Estimated by a model fitted to DFT

According to ML-r²SCAN+rVV10, a ZrSi2(001) (Cmcm)/SrMg2Bi2(10-11) (P-3m1) junction (remark: this method failed a lab check: work of separation) has a work of separation W_sep of 0.9 J m⁻².

According to ML-r²SCAN+rVV10, a TiSe(10-10) (P63/mmc)/TaN(10-11) (P-62m) junction has a work of separation W_sep of 1.9 J m⁻².